Rough figures, taken from calculations and perturbed at random

m-HfO2, N-for-O substitution adjacent to a Mg-for-Hf substitution by approximate HSE → pairing energy for Mg(Hf)[2-] + N(O)[2+] → (Mg(Hf)-N(O))[0] (positive = bound) 1.82 eV
HfZrO4 (Pc), vacancy of Hf next to interstitial H, an ordered alloy by approximate HSE (remark: the host may rearrange around v_Hf–H_i(+2); a lower state of v_Hf–H_i(+2) may be missing; v_Hf(0) can rearrange into a lower defect; the host may rearrange around v_Hf(0); v_Hf can rearrange into a lower defect) → pairing energy for V(Hf)[0] + H(i)[+] + h⁺ → (V(Hf)-H(i))[2+] (positive = bound) 1.24 eV
4H-SiC, H at an interstitial site adjacent to a P-for-Si substitution by approximate HSE → pairing energy for neutral defects (positive = bound) 2.78 eV
wurtzite GaN, Ga-site vacancy adjacent to a S-for-N substitution by approximate HSE (remark: S_N–v_Ga can rearrange into a lower defect) → pairing energy for S(N)[+] + V(Ga)[-] → (S(N)-V(Ga))[0] (positive = bound) 2.39 eV
monoclinic ZrO2 (No. 14), H at an interstitial site adjacent to an Y-for-Zr substitution by approximate HSE → pairing energy for Y(Zr)[-] + H(i)[+] → (Y(Zr)-H(i))[0] (positive = bound) 0.72 eV